Surrogate-model predictions

Compound	Theory	Remark	Result
Pm-3n V3Sb(110) on Fm-3m ZrO2(110)	surrogate r2SCAN+rVV10	this method failed a lab check: work of separation	work of separation (WoS) 3.12 J m-2
cubic Ni3Ge (100)/monoclinic NbTe2 (10-1) junction	surrogate r2SCAN+rVV10	-	work of separation (WoS) 2.2 J m-2
Pnma GdScO3(001) on P-3m1 Nd2O2Se(01-11)	surrogate r2SCAN+rVV10	-	work of separation (WoS) 1.31 J m-2
rhombohedral Ti5Al2C3 (0001)/hexagonal SrP (10-10) junction	surrogate r2SCAN+rVV10	this method failed a lab check: work of separation	work of separation (WoS) 2.47 J m-2
rhombohedral Ba3Nb2O8 (0001)/cubic InAs (110) junction	surrogate r2SCAN+rVV10	-	work of separation (WoS) 0.3 J m-2
cubic ThN (100)/cubic ZnCr2O4 (100) junction	surrogate r2SCAN+rVV10	this method failed a lab check: work of separation	work of separation (WoS) 3.34 J m-2
hexagonal VP (10-10)/trigonal Ta2C (01-11) junction	surrogate r2SCAN+rVV10	-	work of separation (WoS) 2.91 J m-2
rhombohedral PtCoO2 (0001)/orthorhombic Bi2O2S (110) junction	surrogate r2SCAN+rVV10	this method failed a lab check: work of separation	work of separation (WoS) 2.4 J m-2
Pm-3m YB6(110) on R-3m SrZrN2(10-14)	surrogate r2SCAN+rVV10	this method failed a lab check: work of separation	work of separation (WoS) 1.77 J m-2
Fe(110) on Hf-ended SrHfO3(101) (orthorhombic perovskite structure)	surrogate r2SCAN+rVV10	this method failed a lab check: a work of adhesion's change between two substrates	interfacial cleavage energy 1.63 J m-2
Fe (110) coating on olivine-structured BeAl2O4 (101)	surrogate r2SCAN+rVV10	this method failed a lab check: a work of adhesion's change between two substrates	interfacial cleavage energy 1.5 J m-2
TiN (001) coating on Fe2P-structured Pd2Si (10−11)	surrogate r2SCAN+rVV10	this method has passed no lab check, and failed one on pairs that react	interfacial cleavage energy 1.59 J m-2